Machine-learning estimates, not calculations

formula  space group  case  functional  result
ZnSe  F-43m  interstitially diffusing W in the +1 charge state, zinc-blende  ML-predicted HSE06  migration enthalpy 0.95 eV
AlAs  -  Sb_i carrying total charge +1, zinc-blende  ML-predicted r2SCAN  rate-limiting migration barrier 0.98 eV
zinc-blende InP  -  Pt_i(+2)  estimated r2SCAN  migration barrier 1.07 eV
SiO2  P3221  interstitially diffusing N in the +1 charge state, α-quartz  ML-predicted HSE06  migration barrier 1.81 eV
ZrO2  P42/nmc  interstitial Ta diffusion, tetragonal, charge +4  ML-estimated r2SCAN  rate-limiting migration barrier 2.51 eV
Al2O3  R-3c  Re_Al with a neighbouring V_Al [-2], corundum  ML-r2SCAN  migration energy 3.02 eV
HfZrO4  Pc  interstitial Cr diffusion, ordered ferroelectric, charge +4  ML-HSE06  migration barrier 2.33 eV
BAs  -  interstitially diffusing N, q = -3, zinc-blende  ML-HSE06  long-range migration barrier 1.86 eV
ZnTe  F-43m  migration of interstitial Mo, zinc-blende, charge +3  estimated r2SCAN  activation energy for migration 1.47 eV
GaSb  -  La_i(+1), zinc-blende  surrogate r2SCAN  migration energy 1.34 eV
cuprite Cu2O  -  interstitial Ta atom in the +3 charge state  ML-predicted HSE06  migration enthalpy 1.15 eV
SiC  P63mc  interstitial As carrying total charge 0, 4H  ML-HSE06  migration barrier 1.66 eV